Estimates for ideal, clean interfaces

an orthorhombic antiperovskite Sr3SiO(100)/rhombohedral Ba3W2O9(01-12) stack was studied in surrogate r2SCAN+rVV10, where its work of separation equals 0.8 J/m2. Fd-3m La2Hf2O7(110) on Pm-3m CsAu(110) was studied in surrogate r2SCAN+rVV10, where its work of separation equals 0.5 J/m2. Within surrogate r2SCAN+rVV10, a cubic BaO(100)/β-In2S3(001) stack is found to have a work of separation of 0.9 J/m2. a cubic Ir3Ge7(110)/cubic NiAl(110) stack was studied in surrogate r2SCAN+rVV10, where its work of separation equals 2.8 J/m2. Zn(0001) on VB(111) (CrB structure) was studied in surrogate r2SCAN+rVV10 (remark: this method has passed no lab check, and failed one on pairs that react), where its work of separation equals 2.5 J/m2. TiN(001)/delafossite-structured PtCoO2(11−20) was studied in surrogate r2SCAN+rVV10 (remark: this method has passed no lab check, and failed one on pairs that react), where its work of separation equals 2.2 J/m2. Within surrogate r2SCAN+rVV10, Rh(111)/TaN-terminated TaN(0001) (ε-TaN type) (remark: this method has passed no lab check, and failed one on pairs that react) is found to have a work of separation of 3.2 J/m2. Within surrogate r2SCAN+rVV10, CuZn(110) on TiC(110) (rock salt structure) (remark: this method has passed no lab check, and failed one on pairs that react) is found to have a work of separation of 3.3 J/m2.